Estimated by a model fitted to DFT

Mg2PN3(100) [Cmc21] with a PdF4(100) [Fdd2] overlayer by ML-r²SCAN+rVV10 => work of separation 3.28 J/m²
Nb(110) on ScPO4(100) (zircon structure) by ML-r²SCAN+rVV10 (remark: this method failed a lab check: a work of adhesion's change between two substrates) => work of separation 1.16 J/m²
Im-3m Mo(100) on F-43m HfPdSn(100) by ML-r²SCAN+rVV10 (remark: this method failed a lab check: work of separation) => work of separation 4.77 J/m²
KBr(100) [Fm-3m] with a Tb(0001) [P63/mmc] overlayer by ML-r²SCAN+rVV10 (remark: this method failed a lab check: work of separation) => work of separation 0.3 J/m²